Estimated by a model fitted to DFT

crystal & space group & system & method & result \\
\hline
α-Al2O3 & - & Fe on Al's site next to interstitial H & ML-HSE06 & neutral-state association energy 3.04 eV \\
diamond-cubic Ge & Fd-3m & Te_Ge substitution beside palladium substituting for germanium & surrogate HSE06 & complex binding energy, Pd_Ge(-1) + Te_Ge(+2) → Pd_Ge–Te_Ge(+1) 1.01 eV \\